# Surrogate-model predictions for real and hypothetical materials

ML-r2SCAN with HSE06 band edges run on Ta2Ni3S8 (Pbam), P on S's site, in the growth that favours it most (remark: further charges may be stable) finished: defect formation enthalpy with the Fermi energy at midgap = 1.53 eV
an ML model of the study of a defect (r2SCAN, against HSE06's band edges) run on Be2Si2AsP3 (C2), interstitial La (remark: further charges may be stable) finished: defect formation energy at mid-gap under the most favorable growth conditions = 5.65 eV
an ML model of the study of a defect (r2SCAN, against HSE06's band edges, with one trapped carrier's self-interaction removed) run on InAlN2 (Pmc21), Tm on Al's site (remark: further charges may be stable) finished: defect formation energy at mid-gap under the most favorable growth conditions = 1.01 eV
ML-r2SCAN+rVV10 with HSE06 band edges run on Mg2SrAs2 (P-3m1), La_Mg defect, at the chemical potential limit most favorable to the defect (remark: further charges may be stable) finished: defect formation enthalpy with the Fermi energy at midgap = 0.99 eV